Approximate values: calculated results with some random noise added.

For the vacancy–Si complex (V$_\text{N}$–Si$_\text{B}$) in zinc blende boron nitride, approximate HSE06 gives the (-/2-) thermodynamic transition level above the valence band edge as about 4.7 eV.
Note that the approximate HSE06 (0/-) thermodynamic transition level above the valence band edge for the Mg–B complex (Mg$_\text{Ga}$–B$_\text{Ga}$) in wurtzite gallium nitride is 1.12 eV.
Note that the approximate PBE0 (2+/+) thermodynamic transition level above the valence band edge for the F–Sn complex (F$_\text{i}$–Sn$_\text{In}$) in IGZO (InGaZnO$_{4}$) (P2/m, monoclinic, atomically ordered alloy) (remark: Sn_In–F_i(+2) can rearrange into a lower defect; Sn_In–F_i(+1) is lower with its parts further apart; the host may rearrange around Sn_In–F_i(+1); Sn_In–F_i can rearrange into a lower defect) is about 0.1 eV.
For the (4+/3+) thermodynamic transition level above the valence band edge for Ge on Y's site next to N on O's site in cubic Y2O3 (Ia-3), the approximate HSE06 value is 1.5 eV.
For the (0/2-) thermodynamic transition level above the valence band edge of the N–Li complex (N$_\text{O}$–Li$_\text{Ga}$) in monoclinic gallium oxide, approximate HSE06 yields about 2.56 eV.
For N incorporated on the O sublattice (N$_\text{O}$) in θ-alumina, the approximate r²SCAN (+/0) thermodynamic transition level above the valence band edge is about -0.2 eV.
What does approximate HSE06 give for the (0/2-) thermodynamic transition level above the valence band edge of the Li–Ga complex (Li$_\text{i}$–Ga$_\text{Si}$) in α-quartz silica (P3$_{2}$21, trigonal) (remark: Ga_Si–Li_i(-2) can rearrange into a lower defect; the host may rearrange around Ga_Si–Li_i(-2); some electrons of Ga_Si–Li_i(-2) may be the host's own; Ga_Si–Li_i can rearrange into a lower defect)? 7.31 eV.
The (3+/2+) thermodynamic transition level above the valence band edge that approximate PBE0 assigns to B on Mg's site next to a vacancy of O in MgO (Fm-3m) (remark: B_Mg–v_O can rearrange into a lower defect) is about 3.31 eV.
The value we adopt for the approximate HSE06 (4+/3+) thermodynamic transition level above the valence band edge of La on Al's site next to interstitial Cu in alpha-Al2O3 (R-3c) (remark: La_Al–Cu_i(+4) may not be converged) is about 0.10 eV.
